Estimated by a model fitted to DFT

## InGaZnO4 (P2/m), Ca on Ga's site next to interstitial F, an ordered alloy
ML-predicted hybrid DFT (HSE06) results
association energy for Fermi energy at the conduction band edge (energy cost of separating the pair): 0.24 eV

## zinc-blende GaP (F-43m), Nb on Ga's site next to Se on P's site
surrogate hybrid DFT (HSE06) results
association energy for neutral pair from neutral constituents (energy cost of separating the pair): 0.95 eV

## orthorhombic Hf1 O2 (Pca2_1), nitrogen-copper pair (N(O)–Cu(Hf))
ML-hybrid DFT (HSE06) results
association energy for Cu(Hf)^{0} + N(O)^{3+} → (Cu(Hf)–N(O))^{3+} (energy cost of separating the pair): 3.58 eV

## wurtzite GaN (P6_3mc), cobalt-cadmium pair (Co(i)–Cd(Ga))
surrogate hybrid DFT (HSE06) results
association energy for neutral pair from neutral constituents (energy cost of separating the pair): 3.48 eV

## α-quartz SiO2 (P3_221), copper-germanium pair (Cu(i)–Ge(Si))
ML-estimated hybrid DFT (HSE06) results
association energy for Ge(Si)^{0} + Cu(i)^{2+} → (Ge(Si)–Cu(i))^{2+} (energy cost of separating the pair): 0.04 eV

## 4H-SiC, antimony-oxygen pair (Sb(Si)–O(C))
surrogate hybrid DFT (HSE06) results
association energy for O(C)^{2+} + Sb(Si)^{1+} → (O(C)–Sb(Si))^{3+} (energy cost of separating the pair): -1.35 eV

## zinc-blende CdTe, silicon-germanium pair (Si(Te)–Ge(Cd))
surrogate hybrid DFT (HSE06) results
association energy for Ge(Cd)^{2+} + Si(Te)^{2-} → (Ge(Cd)–Si(Te))^{0} (energy cost of separating the pair): 1.71 eV

## diamond cubic Si (Fd-3m), Sn on Si's site next to interstitial Mn
ML-predicted hybrid DFT (HSE06) results
association energy for Fermi energy at mid-gap (energy cost of separating the pair): 0.17 eV

## wurtzite AlN (P6_3mc), zinc-iodine pair (Zn(Al)–I(N))
estimated hybrid DFT (HSE06) results
association energy for I(N)^{0} + Zn(Al)^{1-} → (I(N)–Zn(Al))^{1-} (energy cost of separating the pair): 0.79 eV

## cubic BN, hydrogen-titanium pair (H(i)–Ti(B))
ML-predicted hybrid DFT (HSE06) results
association energy for Fermi energy at the valence band edge (energy cost of separating the pair): 0.07 eV

## monoclinic ordered Hf0.5Zr0.5O2 (Pc), fluorine-calcium pair (F(O)–Ca(Hf)), an ordered alloy
ML-hybrid DFT (HSE06) results
association energy for Ca(Hf)^{2-} + F(O)^{1-} → (Ca(Hf)–F(O))^{3-} (energy cost of separating the pair): 0.3 eV

## theta-Al2O3 (C2/m), Na on Al's site next to a vacancy of O
surrogate hybrid DFT (HSE06) results
association energy for Na(Al)^{2-} + V(O)^{0} → (Na(Al)–V(O))^{2-} (energy cost of separating the pair): 0.7 eV

## zinc-blende InP, vacancy-nitrogen pair (V(In)–N(P))
estimated hybrid DFT (HSE06) results
association energy for Fermi energy at the conduction band edge (energy cost of separating the pair): 0.36 eV

## 2H-WSe2, vacancy-copper pair (V(W)–Cu(W))
ML-hybrid DFT (HSE06) results
association energy for Fermi energy at the valence band edge (energy cost of separating the pair): 1.41 eV

## zinc-blende ZnS (F-43m), Be on Zn's site next to interstitial H
ML-estimated hybrid DFT (HSE06) results
association energy for Be(Zn)^{0} + H(i)^{1-} → (Be(Zn)–H(i))^{1-} (energy cost of separating the pair): 0.37 eV

## tetragonal Hf1 O4 Si1 (I4_1/amd), zirconium-iron pair (Zr(Si)–Fe(Hf))
estimated hybrid DFT (HSE06) results
association energy for Fe(Hf)^{1+} + Zr(Si)^{0} → (Fe(Hf)–Zr(Si))^{1+} (energy cost of separating the pair): 0.46 eV

## β-Ga2O3, tungsten-hafnium pair (W(Ga)–Hf(Ga))
ML-estimated hybrid DFT (HSE06) results
association energy for Fermi energy at mid-gap (energy cost of separating the pair): -0.62 eV

## α-quartz GeO2 (P3_121), nitrogen-beryllium pair (N(O)–Be(Ge))
ML-predicted hybrid DFT (HSE06) results
association energy for Be(Ge)^{1-} + N(O)^{0} → (Be(Ge)–N(O))^{1-} (energy cost of separating the pair): 1.26 eV

## diamond-cubic Ge (Fd-3m), vacancy-cadmium pair (V(Ge)–Cd(Ge))
ML-hybrid DFT (HSE06) results
association energy for Cd(Ge)^{2-} + V(Ge)^{1-} → (Cd(Ge)–V(Ge))^{3-} (energy cost of separating the pair): 1.06 eV

## zinc-blende GaAs (F-43m), Nb on Ga's site next to interstitial H
surrogate hybrid DFT (HSE06) results
association energy for Nb(Ga)^{0} + H(i)^{1-} → (Nb(Ga)–H(i))^{1-} (energy cost of separating the pair): 0.59 eV